These calculated values have been blurred a little, so none is exact.

Going by approximate DFT (r2SCAN), the acceptor ionization energy (-/0) for a vacancy of W next to interstitial H in 2H-WSe2 (P63/mmc) should be 0.21 eV.
In approximate hybrid DFT (HSE06), the ε(0/2+) − E_v associated with P on Ge's site next to interstitial F in zinc-blende SiGe (F-43m, an ordered alloy) (remark: P_Ge–F_i(+2) can rearrange into a lower defect; at or just beyond a band edge in HSE06) is -0.2 eV.
For the ε(4-/3-) − E_v of a complex of C at the N position and an Al monovacancy in wurtzite AlN (No. 186) (remark: C_N–v_Al(-4) may not be converged; C_N–v_Al can rearrange into a lower defect), approximate PBE0 yields about 4.83 eV.
Property: ε(0/+) − E_v; system: a complex of Sc at the Si position and an interstitial O atom in 4H-SiC; approximate hybrid DFT (HSE06) value: 0.14 eV.
For a complex of C at the Si position and an interstitial F atom in α-quartz SiO2 (No. 154) (remark: C_Si–F_i(0) can rearrange into a lower defect; C_Si–F_i can rearrange into a lower defect), we find the approximate hybrid DFT (HSE06) ε(2-/0) − E_v to be about 5.27 eV.
Entry for a complex of F at the O position and a Ga monovacancy in β-Ga2O3 (No. 12): approximate PBE0 ε(0/+) − E_v = about 1.65 eV.
For the ε(0/2+) − E_v of a complex of N at the O position and an interstitial H atom in hafnium oxide HfO2 (No. 29), approximate DFT (r2SCAN) yields about 0.3 eV.
With the approximate hybrid DFT (HSE06) functional, the ε(3-/2-) − E_v for a complex of Na at the Zn position and a Zn monovacancy in zincite (ZnO) works out to about 2.41 eV.
Approximate hybrid DFT (HSE06) | a complex of C at the O position and an O monovacancy in sapphire (Al2O3) (remark: the host may rearrange around C_O–v_O(-2); the host may rearrange around C_O–v_O(-3); a lower state of C_O–v_O(-3) may be missing) | ε(3-/2-) − E_v | about 7.88 eV
